These notes report only estimates from a machine-learned model of what the named methods would give, not calculations or measurements. Some random noise has been added.

Our ML-estimated HSE06 estimate of the capture energy (drop in energy on adding one neutral interstitial to the neutral cluster) for the S interstitial attached to a dopant-vacancy complex of composition Be2V in Si is 5.9 eV.
With the ML-estimated HSE06 functional, the association energy (energy released on pairing, with all species neutral) for the Na_i defect immediately neighbouring a single Cr atom replacing Ga in GaN (P63mc) works out to about 0.70 eV.
For one Au atom in an interstitial position and a single Sn atom replacing Ge on neighbouring sites in SiGe, ordered as zinc blende (the real alloy is random), we find the ML-estimated HSE06 pair stabilization energy (energy saved by combining two neutral defects into a neutral complex) to be about 0.53 eV.
The segregation energy per dopant atom for a single W interstitial at the interface that Ge(001) forms with Ag (remark: an idealized interface), according to ML-estimated r2SCAN, is -2.1 eV.
ML-estimated r2SCAN | amorphous Al2Hf2O7 on Si(001) with an interstitial O atom at the interface (remark: an idealized interface; a learned potential made the glass) | bulk-to-interface segregation energy | -1.72 eV
Note on AgMg(110) on ilmenite-type ZnTiO3(0001) with O at an areal density of 5.6 nm^-2 trapped beneath the film (remark: this method failed a lab check: a work of adhesion's change between two substrates): relaxed separation work (lower of the values for leaving the impurity on the film or on the substrate) with ML-estimated r2SCAN+rVV10 is about 1.4 J/m2.
The interstitial binding energy (relative to the existing neutral cluster and a distant neutral interstitial, positive if bound) obtained with ML-estimated HSE06 for an interstitial Au atom added to a vacancy decorated with three As on adjacent substitutional sites in Ge is 3.7 eV.
The short answer is that the ML-estimated r2SCAN interfacial dopant segregation energy for substitutional N on the Si site sitting between the NiGa film and the SiGe(110) surface (remark: an idealized interface) is -1.4 eV.
For BaSi6 on Si(001) with interstitial Zn at the interface (remark: an idealized interface), we find the ML-estimated r2SCAN interface segregation energy (referenced to the dopant inside the semiconductor, negative if the best interface site attracts it) to be about -1.5 eV.
The ML-estimated r2SCAN value of the segregation energy (negative when the best interface site is more stable than a site inside the semiconductor) for one Ta atom in an interstitial position at the interface of Si(110) with an overlayer of WN (remark: an idealized interface) is about -1.6 eV.
The ML-estimated HSE06 prediction for the pairing energy (isolated neutral defects minus neutral pair, positive if bound) of SiGe (F-43m) containing the F-on-Ge substitution and Pt at a site normally held by Ge as nearest neighbours is 1.3 eV.
If you need the relaxed separation work (lower of the values for leaving the impurity on the film or on the substrate) for the Cu(001)-on-W5Si3-type W5Si3(101) interface carrying 1.2e15 atoms/cm² of O (remark: not checked against measurements), ML-estimated r2SCAN gives 1.0 J/m².
For a system consisting of Ru(0001) on γ-LiAlO2-type LiAlO2(100) with Cl impurities at 9.4e14 cm⁻² between them (remark: not checked against measurements), the ML-estimated r2SCAN impurity-modified work of separation is 0.02 J/m2.
The binding energy (separated minus paired, all defects neutral) for Li at a site normally held by Al adjacent to Sc on the Al sublattice in zinc-blende AlAs, according to ML-estimated HSE06, is about 1.0 eV.
The ML-estimated r2SCAN+rVV10 number for the interfacial work of separation of MnP-type NiGe(011) covered first with 2/3 ML of H and then with Cr(110) (remark: this method has passed no lab check, and failed one on pairs that react) is 1.9 J/m².
The table lists the ML-estimated r2SCAN segregation energy (energy change on moving the dopant from inside the semiconductor to its most stable interface site) for an extra Fe atom between lattice sites at the Si(110) face beneath a layer of YPt2 (relaxed from COD 2310882) (remark: an idealized interface) as -1.9 eV.
Question: For the Nb_i defect with interstitial Zr as its nearest neighbour in SiGe, ordered as zinc blende (the real alloy is random), what is the binding energy (separated minus paired, all defects neutral) in ML-estimated HSE06? Answer: about 1.3 eV.
For an overlayer of Rh(111) on LaAlO3(10-14) (rhombohedral perovskite structure) with 4.9 atoms of B per square nanometre at the buried interface (remark: this method failed a lab check: a work of adhesion's change between two substrates), the impurity-modified work of separation expected from ML-estimated r2SCAN+rVV10 is 2.0 J/m².
